amorphous Ta–La–Hf–Bi–O (21.8 at.% Ta, 4 at.% La, 3.1 at.% Hf, 1.8 at.% Bi and 69.3 at.% O); ML-r²SCAN+rVV10 (remark: a learned potential made the glass); Young's modulus 90 GPa
amorphous B32Zr30H27Si11 at 1.893 g/cm³; ML-r²SCAN+rVV10 (remark: a learned potential made the glass); Young's modulus 131 GPa
amorphous Si–Zr–Ba–La–O (13.9 at.% Si, 10.6 at.% Zr, 7.3 at.% Ba, 4.8 at.% La and 63.4 at.% O); ML-r²SCAN+rVV10 (remark: a learned potential made the glass); Young's modulus 73 GPa
amorphous Ta–Ge–Ti–Nb–O (13.7 at.% Ta, 7.9 at.% Ge, 5.2 at.% Ti, 3.7 at.% Nb and 69.6 at.% O); ML-r²SCAN+rVV10 (remark: a learned potential made the glass); Young's modulus 81 GPa